These calculated values have been blurred a little, so none is exact

Calculations on the Sb_As–V_As complex with charge +1 in InGaAs2 (ordered zinc-blende) with approximate r2SCAN yield an energy barrier for diffusion (excluding formation) (in all three dimensions) of 2.64 eV.

With approximate r2SCAN, we obtain for Cr_Ni + V_Ni complex in NiSi [Pnma] (orthorhombic) a migration barrier (along [0 1 0]) of 2.74 eV.

With approximate r2SCAN, we obtain for the Cl_O-V_O pair carrying total charge +3 in BeO (wurtzite) (remark: The guest and the vacancy have formal charges of one sign, so they may repel, and be kept together only by the definition) a migration energy (within the (0 0 1) plane) of 2.82 eV.

With approximate r2SCAN, we obtain for Fe migration by the interstitial mechanism in ZnO [P63mc] (wurtzite, charge +2, unpaired electrons: 4) a hopping barrier for long-range diffusion (within the (0 0 1) plane) of 0.28 eV.

Calculations on vacancy-assisted diffusion of substitutional vanadium on Ta sites in bcc tantalum metal with approximate DFT (r2SCAN) yield a migration barrier in all three dimensions of 1 eV.

With approximate r2SCAN, we obtain for vacancy-mediated As diffusion in SiC [P63mc] (4H, on Si's site, paired with a vacancy of Si, charge -2, unpaired electrons: 1) a long-range migration barrier (within the (0 0 1) plane) of 2.9 eV.

With approximate HSE06, we obtain for Ru_i with charge +2 in La2O3 [P-3m1] (hexagonal) (remark: If the spin changes on the way, to 2 unpaired electrons, the barrier in r2SCAN could be as low as 2.71 eV; If the spin changes on the way, to 2 unpaired electrons, the barrier in HSE06 could be as low as 2.69 eV) a migration barrier (within the (0 0 1) plane) of 3.78 eV.

Calculations on H atom at an interstitial site in charge state +1 in MgO (rock-salt) with approximate r2SCAN yield a kinetic barrier to long-range diffusion (in all three dimensions) of 0.35 eV.

Calculations on diffusing Ag interstitials [+1] in GaSb [F-43m] (zinc-blende) with approximate HSE06 yield an activation energy for migration (in all three dimensions) of 0.44 eV.

Calculations on As on interstitial sites with charge +3 in LiTaO3 (rhombohedral) with approximate HSE06 yield a kinetic barrier to long-range diffusion (in all three dimensions) of 3.04 eV.

With approximate r2SCAN, we obtain for Co atom at an interstitial site, q = +3 in GeO2 (rutile) (remark: At the highest saddle the closed shell isn't the lowest electronic state; If the spin changes on the way, to 4 unpaired electrons, the barrier in r2SCAN in the smaller cell could be as low as 1.75 eV; If the spin changes on the way, to 2 unpaired electrons, the barrier in r2SCAN could be as low as 1.59 eV; If the spin changes on the way, to 2 unpaired electrons, the barrier in HSE06 could be as low as 1.46 eV) a diffusion barrier (along [1 -1 0]) of 2.89 eV.

Calculations on vacancy-mediated Pt_Ni (V_Ni partner) in Ni (fcc) with approximate r2SCAN yield a rate-limiting migration barrier (in all three dimensions) of 1.53 eV.